TlPb<sub>2</sub>CrBr<sub>8</sub> (space group No. 2) | ML-r2SCAN+U+rVV10 | conduction-band effective mass: 5.3 m_0
CsYSn4S10 (space group P-1) | ML-r2SCAN+rVV10 | conduction-band effective mass: 0.57 m_0
Ca<sub>2</sub>GaTaO<sub>6</sub> (space group No. 7) | ML-HSE06 with spin-orbit coupling where it matters, over all directions | conduction-band effective mass: 1.52 m_0
Ag<sub>2</sub>CdSiSeS<sub>3</sub> (space group No. 8) | ML-r2SCAN meta-GGA | conduction-band effective mass: 0.203 m_0